Estimates, from a fitted model

Cu2Na2As2O7F2 displays an ML-estimated average atomic volume of 12.74 Å³.

Recall: the ML-estimated average atomic volume of MgBaB4O8 is 11.25 Å³/atom.

# room-temperature ML-estimated volume per atom for CeGe2Os2
value = '18.01 Å³/atom'

Mn23Ag6 is characterized by a room-temperature ML-estimated average atomic volume of 13.76 Å³ per atom.

Ni8Sb8SI | ML-estimated atomic volume | 20.2 Å³

In what follows, the ML-estimated volume per atom of Pb2Al3InO8 is taken as 14.6 Å^3.

Similarly, the ML-estimated volume per atom V₀ of BeC4Au2N4 is 16.84 Å³.

The ML-estimated average volume per atom of Mo4H5O3I2 equals 15.20 Å³.

Sample: SrCsC3S3N3. Known ML-estimated volume per atom: 24 Å³ per atom.

fwiw the ML-estimated volume per atom of CuIn0.82Al0.18Te2 is 29 Å^3

What's the ML-estimated volume per atom V₀ of AlBrO? It's 19.7 Å³.